# Output of a DFT surrogate for possibly hypothetical materials

compound; space group; system; theory; remark; transition level below conduction band (0/-1) [eV]
Mg2GaPN4; Pmn21; Li on Mg's site; ML-r2SCAN with HSE06 band edges; further charges may be stable; 3.26
Pt2Ba5O9; P321; point defect N(O); ML-HSE06; further charges may be stable; 1.97
Li2Mg2S3O12; Pbcn; point defect N(O); ML-r2SCAN with HSE06 band edges; further charges may be stable; 4.75
Zn2Sr2As3; C2/m; point defect C(As); ML-HSE06; further charges may be stable; 0.58